- LiCaBrF2 [P2_1]: ML-r2SCAN+rVV10 ΔHf -3.26 eV atom⁻¹
- La-Ni-Sn compound La6NiSn2 [P-62m]: ML-r2SCAN unscreened plasma frequency 1.88 eV
- amorphous Ga0.42Ge0.26Sn0.18Al0.14Ox: ML-r2SCAN+rVV10 (remark: a learned potential made the glass) mass per unit volume 5.06 g/cm³
- Pt (111) on top of ScF3 (100): ML-r2SCAN+rVV10 with HSE06 band edges (remark: this method failed a lab check) barrier height ΦBn 2.93 eV
- barium cadmium vanadium oxide BaCdV2O7 [Pnma]: ML-PBEsol K0 56 GPa
- indium gallium oxide In3Ga5O12 [Ia-3d], H interstitial: an ML model of the study of a defect (r2SCAN, against HSE06's band edges) (remark: further charges may be stable) defect formation energy (DFE) with EF at the center of the band gap, under defect-favoring growth conditions -0.35 eV
- Ni-Pt compound Ni3Pt13 [Amm2]: ML-r2SCAN unscreened plasma frequency 5.13 eV
- Ca7SnGe16O40 [Cm], (101) face, from the bulk band edges: ML-HSE06 ionization energy 6.11 eV
- tin palladium fluoride Sn2PdF6 [P-31m]: ML-r2SCAN+U effective mass (holes) 1.51 m_0
- barium scandium aluminum oxide Ba4ScAlO8 [Pm]: ML-r2SCAN K0 82 GPa
- ZrTa(PO4)3 [R3c]: ML-r2SCAN (remark: without LO-TO splitting) ω_max(Γ) 1291 cm⁻¹
- Y3Nb2N6 [I4/mmm], (103) surface: ML-r2SCAN work function 3.01 eV
- La2Zr3O9 [Pna21]: ML-r2SCAN+rVV10 ΔHf -3.81 eV atom⁻¹
- TaC (100)/arsenene monolayer junction: ML-r2SCAN+rVV10 Wad (unrelaxed) 0.93 J/m²
- TiSb–AlP (001) interface: ML-r2SCAN interfacial energy σ 0.79 J/m²
- LiNi2 [P-3m1]: ML-r2SCAN+rVV10 K0 118 GPa
- SiPSe in bilayer form: ML-r2SCAN+rVV10 (remark: this method failed a lab check) ideal work of separation 0.252 J/m²
- junction between LaGa0.25Sc0.75O3 and NaSbO3, coherently strained to (001)-oriented BiIn0.75Lu0.25O3: an ML model of a dielectric-dependent hybrid + SOC (remark: this method failed a lab check) valence band offset Ev(LaGa0.25Sc0.75O3) − Ev(NaSbO3) 0.40 eV
- Y-Zr-Ag compound YZr2Ag [P4mm], (103) face: ML-LDA work function 3.83 eV
- La-Mg-Ni compound LaMg8Ni4 [I4/mmm]: ML-r2SCAN unscreened plasma frequency 3.59 eV
- MnNi3 [Pm-3m], Ni and Mn on each other's sites, charge: 0: ML-r2SCAN energy cost of swapping two nearby atoms 0.49 eV
- Y3Ga3AlGe2 [P-62m]: ML-r2SCAN ΔHf -0.67 eV atom⁻¹
- C13H10ClY3OS [P-1]: ML-r2SCAN+rVV10 effective mass (holes) 5.2 m_0
- InCu3O4 [P21], (11-1) surface: ML-r2SCAN+rVV10 work function 5.11 eV